Estimates, from a fitted model

# ML-estimated energy gap [eV]
K2.64B2.36TeO6, 3.76
LaLiAl4S8, 3.54
Gd0.2Y0.8BSb2O8, 3.68
Y2VZnPO5, 1.13
Rb2MgSiSe4, 3.06
TbP2BiO8, 4.39
Ge0.95Se2Sn0.05, 2.26
LaCrN3, 0.90
LiGaSi2Se6, 2.88
RbTi0.8W1.2O6, 3.17
EuNa2SiS4, 2.62
In0.87Ga0.13As, 0.49
YbCdPO (No. 166), 1.64
Hg0.3Cd0.7Br2, 3.66
Cu3AgGa4Te8, 1.22
LaTiNbGa2O9, 3.40